Estimated by a model fitted to DFT

[surrogate r2SCAN+rVV10] orthorhombic CaTiO3 (010)/tetragonal Sr2ZnN2 (001) stack: ideal work of separation = 3.04 J/m^2
[surrogate r2SCAN+rVV10] Re(0001) on TiSi(001) (FeB structure) (remark: this method has passed no lab check, and failed one on pairs that react): ideal work of separation = 4.22 J/m^2